# Machine-learning estimates (not first-principles results)

According to ML-r2SCAN+rVV10, Th₂BN(101̄7) surface in R3̄m, #166 has a work function φ of 2.78 eV.
According to ML-r2SCAN+rVV10, Sc₃SiTe₂(101) surface in C2/m, #12 has a work function φ of 3.68 eV.